These calculated values have been blurred a little, so none is exact.

[approximate r2SCAN with HSE06 band edges] The Schottky barrier Φn for ScB₂/GaN(000-1) (remark: this method failed its lab check) is -1.32 eV.
Estimated barrier height for electrons going from the bottom layer to the top layer for MgAl2S4 on PtTeSe (approximate r2SCAN+rVV10 with HSE06 band edges): about 1.4 eV.
The complex binding energy for neutral pair from neutral constituents (energy released on pairing) that approximate HSE06 assigns to P on Si's site next to interstitial N in 4H-SiC (P63mc) (remark: N_i can rearrange into a lower defect) is about 2.3 eV.
If you need the complex binding energy for (Hf_Ga–Li_Ga)• from Hf_Ga• + Li_Ga× (energy released on pairing) for the Li-Hf pair (Li_Ga–Hf_Ga) in monoclinic gallium(III) oxide, approximate HSE06 gives 0.02 eV.
Approximate HSE06 migration energy (Em) parallel to [0 1 0] for P diffusing interstitially in θ-aluminum oxide (#12, q=+5) (remark: r2SCAN's barrier changed by +0.41 eV from the smaller supercell to the larger, so it may not be converged in the cell's size; In r2SCAN a form with the displaced host atom further from the guest, or the host further rearranged, lies up to 0.6 eV below the lowest compact form): about 3.4 eV.
The entry for the F-Cl pair (Fᵢ–Cl_O) in monoclinic zirconium dioxide records the approximate HSE06 (2+/0) transition level below the conduction band as about 3.65 eV.
Evaluating the 3D migration barrier for Ta migration by the vacancy mechanism in Au (Fm-3m, fcc, on Au's site, paired with a vacancy of Au) with approximate r2SCAN gives about 1.8 eV.
The approximate r2SCAN value of the E(Ga site, 1st atomic layer of GaN) − E(main interface site) for Al- or Ga-site Fe at the AlN-on-GaN(0001) interface (2.85 x 10^14 cm^-2) is about 0.0 eV.
For substitutional Ga on the Si site (Ga_Si) in 4H-silicon carbide, approximate r2SCAN gives the (0/-) acceptor level above the valence band as about 0.13 eV.
